Surrogate-model predictions

crystal; space group; case; theory; remark; result
rutile SnO2; -; Cl_O-Ti_Sn complex; ML-estimated HSE06; shallow levels aren't counted; depth of the +3/+2 level below the CBM 2.64 eV
α-quartz SiO2; P3221; Hf on Si's site next to S on O's site; ML-predicted HSE06; -; fixed-charge binding energy (q = +3) 2.34 eV